Surrogate-model predictions

{"compound": "3C-SiC", "system": "Cl in place of one C atom next to a C vacancy", "method": "ML-estimated HSE06", "remark": "shallow levels aren't counted", "transition level above valence band (+3/+2) [eV]": 1.03}
{"compound": "InP", "space_group": "F-43m", "system": "Cu hopping via vacancies, zinc-blende, on In's site, paired with a vacancy of In, charge -5", "method": "ML-estimated HSE06", "migration barrier [eV]": 1.81}
{"compound": "diamond-cubic Ge", "space_group": "Fd-3m", "system": "As on Ge's site next to interstitial Na", "method": "estimated HSE06", "binding energy of the pair in charge state 0 [eV]": 0.11}
{"compound": "sphalerite ZnSe", "system": "complex of a F_Se substitution and a F atom at an interstitial site", "method": "ML-HSE06", "binding energy (positive if they attract) (Fermi level at mid-gap) [eV]": 1.26}
{"compound": "YF3", "system": "mobile interstitial S in the -2 charge state, orthorhombic", "method": "surrogate r2SCAN", "long-range migration barrier [eV]": 1.11}
{"compound": "sinoite (Si2N2O)", "system": "single Se atom replacing O and C substituting for O on neighbouring sites", "method": "estimated HSE06", "remark": "shallow levels aren't counted", "location of ε(-1/-2) above the valence band edge [eV]": 4.12}
{"compound": "hexagonal La2O3", "system": "1NN complex of F on the O sublattice with a single Zr atom replacing La", "method": "surrogate HSE06", "remark": "shallow levels aren't counted", "E_C − ε(+2/0) [eV]": 0.62}
{"compound": "monoclinic HfO2", "system": "magnesium atom occupying a hafnium site paired with a Na_Hf substitution", "method": "ML-HSE06", "binding energy associated with Mg_Hf(0) + Na_Hf(-1) → Mg_Hf–Na_Hf(-1) [eV]": 1.17}
{"compound": "wurtzite GaN", "system": "Y on Ga's site next to interstitial O", "method": "ML-estimated HSE06", "Fermi-level-dependent binding energy at the conduction band's bottom [eV]": 0.87}
{"compound": "Au", "system": "In_Au + V_Au complex, fcc", "method": "ML-r2SCAN", "kinetic barrier to long-range diffusion [eV]": 0.79}
{"compound": "zinc-blende GaAs", "space_group": "F-43m", "system": "complex of a H atom at an interstitial site and a Na interstitial", "method": "estimated HSE06", "binding energy (positive if they attract) (Fermi level at the valence band's top) [eV]": -0.22}
{"compound": "2H-WSe2", "system": "Ti on the W site beside B substituting for W", "method": "ML-HSE06", "remark": "shallow levels aren't counted", "(0/-1) level measured from the valence band maximum [eV]": 0.25}
{"compound": "Al2O3", "space_group": "R-3c", "system": "migration of interstitial P, corundum, charge +3", "method": "surrogate HSE06", "migration energy [eV]": 2.75}
{"compound": "β-Ga2O3", "space_group": "C2/m", "system": "Zn in place of one Ga atom paired with a Be_i interstitial", "method": "estimated HSE06", "neutral binding energy [eV]": 4.28}
{"compound": "diamond cubic Si", "system": "first-neighbour pair formed by Ag substituting for Si and one Ag atom in place of a host Si atom", "method": "ML-predicted HSE06", "remark": "shallow levels aren't counted", "transition level for 0/-1 relative to the VBM [eV]": 0.68}
{"compound": "tungstenite (WS2)", "space_group": "P63/mmc", "system": "B_W-Si_W pair", "method": "ML-predicted HSE06", "remark": "shallow levels aren't counted", "(-2/-3) level measured from the valence band maximum [eV]": 1.08}
{"compound": "C", "space_group": "Fd-3m", "system": "O on C's site next to interstitial Cr", "method": "ML-predicted HSE06", "binding energy (positive if they attract) (between neutral defects) [eV]": 5.52}
{"compound": "wurtzite AlN", "space_group": "P63mc", "system": "La in place of one Al atom paired with a C_i interstitial", "method": "estimated HSE06", "remark": "shallow levels aren't counted", "ε(+2/+1) − E_V [eV]": 1.76}
{"compound": "SrTiO3", "space_group": "I4/mcm", "system": "P substituting O and migrating via a O vacancy carrying total charge +1, tetragonal", "method": "ML-r2SCAN", "migration barrier [eV]": 1.34}
{"compound": "zinc-blende GaSb", "space_group": "F-43m", "system": "one S atom in place of a host Sb atom directly beside substitutional Te on the Sb site", "method": "ML-predicted HSE06", "remark": "shallow levels aren't counted", "+2/0 level relative to the VBM [eV]": 0.49}
{"compound": "bixbyite Sc2O3", "system": "As on the Sc sublattice paired with the N interstitial at nearest-neighbour distance", "method": "ML-predicted HSE06", "charge-neutral pair binding energy [eV]": 1.53}
{"compound": "α-quartz SiO2", "system": "complex of a F_O substitution and an Y_Si substitution", "method": "estimated HSE06", "remark": "shallow levels aren't counted", "+2/+1 level relative to the VBM [eV]": 0.09}
{"compound": "Hf0.5Zr0.5O2 in hafnia's polar orthorhombic form, with Hf and Zr in alternate (001) planes", "system": "Si on the Zr sublattice directly beside a single S atom replacing O", "method": "surrogate HSE06", "binding energy (positive if they attract) (S_O(+4) + Si_Zr(0) → S_O–Si_Zr(+4)) [eV]": 2.82}
{"compound": "ceria (CeO2)", "space_group": "Fm-3m", "system": "substitutional Ti on the Ce site next to a single N atom replacing O", "method": "surrogate HSE06", "remark": "shallow levels aren't counted", "transition level below conduction band (+7/+5) [eV]": 2.93}